These calculated values have been blurred a little, so none is exact

At the approximate HSE06 hybrid DFT level, a Sr–Al defect pair ($\mathrm{Sr_{Hf}}$–$\mathrm{Al_{Hf}}$) in ferroelectric orthorhombic HfO$_2$ (remark: the host may rearrange around Al_Hf–Sr_Hf(0)) shows a binding energy for $\mathrm{Al_{Hf}}$[0] + $\mathrm{Sr_{Hf}}$[0] → ($\mathrm{Al_{Hf}}$–$\mathrm{Sr_{Hf}}$)[0] (isolated defects minus complex) of 1.47 eV.